## La3MnCu2Au18 in C2/m
ML-r²SCAN results
energy of cohesion: 3.95 eV/atom

## Y2Pt4InSi3 in P-4m2
ML-r²SCAN results
energy of cohesion: 5.82 eV/atom

## orthorhombic Sc6Au5Sn in Immm
ML-r²SCAN results
energy of cohesion: 4.53 eV/atom

## monoclinic Mo4Ta2Ge3C3 in C2/c
ML-r²SCAN results
energy of cohesion: 6.36 eV/atom

## trigonal Se2Mg12In7 in P-3
ML-r²SCAN results
energy of cohesion: 2.32 eV/atom

## triclinic ordered Ba2.5Ca0.5ScN3 in P1
ML-r²SCAN results
energy of cohesion: 4.59 eV/atom

## tetragonal Nb8Mg in I4/mmm
ML-r²SCAN results
energy of cohesion: 5.83 eV/atom

## triclinic Sc6CN2 in P1
ML-r²SCAN results
energy of cohesion: 5.72 eV/atom

## trigonal NdYMoS6 in P-3m1
ML-r²SCAN results
energy of cohesion: 4.94 eV/atom

## Zr3Cu2Ge4 in C2/m
ML-r²SCAN results
energy of cohesion: 5.03 eV/atom

## orthorhombic MgLaHO2 in Imma
ML-r²SCAN results
energy of cohesion: 5.26 eV/atom

## Rb3BaSr2As2P in Amm2
ML-r²SCAN+rVV10 results
energy of cohesion: 2.92 eV/atom